Estimated by a model fitted to DFT

We ran estimated r²SCAN+rVV10 on HfB₁₂(111) (Fm-3m) on top of BeO(10-10) (P6₃mc) (remark: this method failed a lab check: work of separation) and found that its W_sep is 1.9 J/m^2.
When MgPd(110) (Pm-3m) on top of Li₃Sb(110) (Fm-3m) is calculated with estimated r²SCAN+rVV10 (remark: this method failed a lab check: work of separation), the W_sep is 1.6 J/m^2.